Approximate values from a learned model for materials that may not exist (not first-principles results).

crystal  method  remark  static dielectric constant
amorphous Ti0.59Si0.32Al0.09O1.96  ML-r2SCAN  a learned potential made the glass  13.1
amorphous In0.49Sn0.26Mg0.25O1.5  ML-r2SCAN  a learned potential made the glass  14.7
amorphous Ta55Al45 oxide  ML-r2SCAN  a learned potential made the glass  12.7
amorphous Al0.4Pb0.29Hf0.18Ta0.13O1.58  ML-r2SCAN  a learned potential made the glass  15.8
amorphous Si0.54B0.42O0.04 (2.323 g/cm3)  ML-r2SCAN  a learned potential made the glass  19.4
amorphous Nb0.58Zr0.25Ta0.17O2.38  ML-r2SCAN  a learned potential made the glass  22.0
amorphous Ta0.5Al0.25Zr0.25O2.12  ML-r2SCAN  a learned potential made the glass  16.7
amorphous Y73Si27 oxide  ML-r2SCAN  a learned potential made the glass  14.6
amorphous Nb65La30Si5 oxide  ML-r2SCAN  a learned potential made the glass  21.6
amorphous Bi0.83Si0.09Y0.08Ox  ML-r2SCAN  a learned potential made the glass  23.7
amorphous Ta0.59Ga0.34Nb0.07O2.16  ML-r2SCAN  a learned potential made the glass  14.9
amorphous Si0.46Hf0.37B0.17O1.92  ML-r2SCAN  a learned potential made the glass  7.47